# Values estimated by a neural network for real and hypothetical materials

* monoclinic Mn₅Zn₂(110) slab (C2/c, no. 15): ML-r2SCAN+rVV10 workfunction 4.16 eV
* Si (Fd-3m), As on Si's site: ML-HSE06 (remark: further charges may be stable) E(+/0) - E_VBM 1.12 eV
* tetragonal YZrGe (I4/mmm, no. 139), neutral V_Ge center, Ge-rich: ML-r2SCAN energy of formation 3.73 eV
* HoTa3O9 (P21/m), (10-2) surface: an ML model of the study of adsorption in HSE06 (starting from r2SCAN's structures) H adsorption energy (HSE06) 1.06 eV
* rhombohedral Mg₂AgB₃(0001) slab (R-3m, no. 166): ML-r2SCAN workfunction 3.96 eV
* Sc4BiTeAs3 (Cmcm): ML-r2SCAN+rVV10 ΔEf -1.29 eV/atom
* orthorhombic ScZr₂Pd₂Ge₂Si (Ima2, no. 46): ML-r2SCAN ΔEf -0.93 eV/atom
* orthorhombic Ba₂YAlTe₅ (Cmc2₁, no. 36), V_Y center, in the growth that favours it most: ML-r2SCAN+rVV10 with HSE06 band edges (remark: further charges may be stable) E_form (EF at midgap) 1.67 eV
* Sb₃₀Se₃₄Al₃₆ glass: ML-r2SCAN with HSE06's shift (remark: a learned potential made the glass; this method failed a lab check) predicted E_Tauc 1.16 eV
* NbP4Rh3O17 (Cmcm), (001) surface, from the bulk band edges: ML-HSE06 ionization potential (IP) 7.21 eV
* Rh(001) bonded to ZnAl₂O₄(001): ML-r2SCAN+rVV10 with HSE06 band edges n-type Schottky barrier 2.92 eV
* orthorhombic Ba₂InO₃F (Pbcn, no. 60): ML-HSE06 predicted band gap 3.77 eV
* monoclinic AgAlGe₂O₆ (C2/c, no. 15), Mn_Ge center: ML-HSE06 (remark: further charges may be stable) E(0/-) - E_VBM 1.37 eV
* Sb₄₅Ge₁₁Te₄₄ glass: ML-r2SCAN with HSE06's shift (remark: a learned potential made the glass; this method failed a lab check) predicted E_Tauc 0.43 eV
* cubic Tl₂O₃, Hᵢ center: an ML model of the study of a defect (r2SCAN, against HSE06's band edges) (remark: further charges may be stable) defect formation energy E_f (EF at midgap, most favorable chemical potentials) -0.45 eV
* bilayer TcTe2: ML-r2SCAN+rVV10 (remark: this method failed a lab check) interlayer separation energy 0.329 J m-2
* rhombohedral Rb₄FeCrO₈(0001) slab (R-3, no. 148): ML-r2SCAN+U ionization potential (IP) 3.95 eV
* monoclinic ZrSi₂Se₆ (C2/c, no. 15): ML-r2SCAN+rVV10 electron effective mass 1.06 m_0
* monoclinic Ta₄BS (C2/m, no. 12): ML-r2SCAN (remark: without LO-TO splitting) ω_max(Γ) 601 cm-1
* amorphous Si44Y38Mg18 oxynitride with 23% N: ML-HSE06 (remark: a learned potential made the glass) predicted energy gap including band tails 4.40 eV
* Nb2O5 (C2/m), (311) surface, from the bulk band edges: ML-HSE06 ionization potential (IP) 8.16 eV
* Si₂₀Ge₂₇S₅₃ glass: ML-r2SCAN+D3 (remark: a learned potential made the glass) formation energy per atom (ΔEf) -0.35 eV/atom
* tetragonal Rb₂LiBr₅ (I4mm, no. 107): ML-r2SCAN+rVV10 mh* 1.62 m_0
* hexagonal GaPH (P6₃mc, no. 186), Si_P center: an ML model of the study of a defect (r2SCAN, against HSE06's band edges) (remark: further charges may be stable) defect formation energy E_f (EF at midgap, most favorable chemical potentials) 0.75 eV